Estimates for ideal, clean interfaces

With ML-predicted r2SCAN+rVV10, we obtain for a L10 platinum manganese (110)/fcc rhodium(100) junction a separation work of 4.5 J/m^2.
With ML-predicted r2SCAN+rVV10, we obtain for Fm-3m ScSb(100) on Cmcm HfGe2(001) a separation work of 1.3 J/m^2.